Learned estimates of DFT results for real and hypothetical materials

Calculations on SiAs4Se8 in C222 with ML-r²SCAN+rVV10 yield a ΔH_f of -0.15 eV per atom. With ML-PBEsol + spin-orbit coupling, we obtain for SrCa2Sn4 in C2/c a room-temperature resistivity of 93 μΩ·cm. With ML-r²SCAN, we obtain for HoScOs in I-4 a Drude plasma frequency of 1.77 eV. Calculations on CuRb2P in Cmcm (at 300 kelvin) with ML-r²SCAN+rVV10 yield a lattice thermal conductivity κ_pure of isotopically pure material of 1.26 W/(m K).